Surrogate-model predictions

Within ML-predicted r2SCAN+rVV10, a PtSn (10-10)/CoSn (10-10) stack is found to have an interfacial work of separation of 2.74 J m-2.
Within ML-predicted r2SCAN+rVV10, P63/mmc AuSn(10-11) on P63/mmc Mg(10-10) is found to have an interfacial work of separation of 1.91 J m-2.
Within ML-predicted r2SCAN+rVV10, Amm2 BaTiO3(010) on Fm-3m NaCl(110) is found to have an interfacial work of separation of 0.95 J m-2.
Within ML-predicted r2SCAN+rVV10, a Rh (100)/SrSb2O6 (10-12) stack (remark: this method failed a lab check: work of separation) is found to have an interfacial work of separation of 1.79 J m-2.
the PdCoO2 (01−12)–Zr (0001) interface was studied in ML-predicted r2SCAN+rVV10 (remark: this method has passed no lab check, and failed one on pairs that react), where its interfacial work of separation equals 4.18 J m-2.
Within ML-predicted r2SCAN+rVV10, a cubic ZrO2 (110)/InOF (101) stack is found to have an interfacial work of separation of 1.74 J m-2.
a HfN (100)/ThN (111) stack was studied in ML-predicted r2SCAN+rVV10, where its interfacial work of separation equals 2.69 J m-2.
Within ML-predicted r2SCAN+rVV10, a NdGa2 (0001)/WS2 (0001) stack (remark: this method failed a lab check: work of separation) is found to have an interfacial work of separation of 1.28 J m-2.
a Sr3As4 (010)/Li2S (110) stack was studied in ML-predicted r2SCAN+rVV10, where its interfacial work of separation equals 0.71 J m-2.
Within ML-predicted r2SCAN+rVV10, a Ti2O (0001)/Cr2AlC (0001) stack is found to have an interfacial work of separation of 5.86 J m-2.
a LaH2 (110)/NdPt2 (110) stack was studied in ML-predicted r2SCAN+rVV10, where its interfacial work of separation equals 2.42 J m-2.
a SrPd5 (0001)/La2GeI2 (0001) stack was studied in ML-predicted r2SCAN+rVV10 (remark: this method failed a lab check: work of separation), where its interfacial work of separation equals 0.73 J m-2.